Crystal; Space group; Functional; Density of states at the Fermi energy including spin-orbit interaction [per eV per atom]
AlAsCu6; P4/mmm; ML-r2SCAN meta-GGA; 0.293
Y4AuSeS2; P2/m; ML-r2SCAN meta-GGA; 0.545
BiInTeSe; R-3m; ML-r2SCAN+rVV10; 0.0343
TaNi2Zn; I4/mmm; ML-r2SCAN meta-GGA; 0.521